Machine-learning estimates, not calculations

Formula  Space group  Case  Theory  Remark  Result
indium phosphide  -  Ti-Na pair (Ti(In)–Na(i))  ML-estimated hybrid DFT (HSE06)  -  binding energy of the complex for Fermi energy at the valence band edge (isolated defects minus complex) -0.3 eV
bixbyite indium(III) oxide  -  As-Mn pair (As(O)–Mn(In))  ML-hybrid DFT (HSE06)  -  binding energy of the complex for Fermi level at the host's own trapped hole's level (isolated defects minus complex) -0.79 eV
monoclinic hafnia  -  Mn-Sn pair (Mn(Hf)–Sn(Hf))  ML-hybrid DFT (HSE06)  -  binding energy of the complex for (Mn(Hf)–Sn(Hf))^2- formed from Mn(Hf)^2- + Sn(Hf)^0 (isolated defects minus complex) 0.09 eV
4H-SiC  P63mc  Si on C's site next to a vacancy of C  ML-estimated hybrid DFT (HSE06)  -  binding energy of the complex for (Si(C)–V(C))^0 formed from Si(C)^0 + V(C)^0 (isolated defects minus complex) 1.21 eV
zinc oxide  -  diffusion of the Y(Zn)-V(Zn) complex, -1 charge state  ML-predicted hybrid DFT (HSE06)  -  migration barrier 1.37 eV
monoclinic ZrO2  P21/c  Ti on Zr's site next to interstitial Mn  surrogate hybrid DFT (HSE06)  shallow levels aren't counted  E(+/0) - E_VBM 3.38 eV
tetragonal SrTiO3  I4/mcm  interstitial Co next to interstitial Ti  estimated hybrid DFT (HSE06)  shallow levels aren't counted  E(3+/2+) - E_VBM 3.29 eV
beta-gallium(III) oxide  -  Al-Ni pair (Al(Ga)–Ni(i))  ML-predicted hybrid DFT (HSE06)  -  binding energy of the complex for neutral pair from neutral constituents (isolated defects minus complex) 0.05 eV
2H-tungsten disulfide  P63/mmc  Se-Fe pair (Se(S)–Fe(i))  estimated hybrid DFT (HSE06)  -  binding energy of the complex for (Se(S)–Fe(i))^0 formed from Se(S)^0 + Fe(i)^0 (isolated defects minus complex) -0.02 eV
zircon-type hafnium silicate  -  La-vacancy pair (La(Hf)–V(O))  ML-estimated hybrid DFT (HSE06)  -  binding energy of the complex for (La(Hf)–V(O))^2- formed from La(Hf)^- + V(O)^- (isolated defects minus complex) 0.15 eV
cubic Y2O3  Ia-3  Mg on Y's site next to Ta on Y's site  ML-hybrid DFT (HSE06)  -  binding energy of the complex for neutral pair from neutral constituents (isolated defects minus complex) 4.37 eV
gallium nitride  -  Si-vacancy pair (Si(Ga)–V(Ga))  surrogate hybrid DFT (HSE06)  -  binding energy of the complex for (Si(Ga)–V(Ga))^+ formed from Si(Ga)^+ + V(Ga)^0 (isolated defects minus complex) 0.42 eV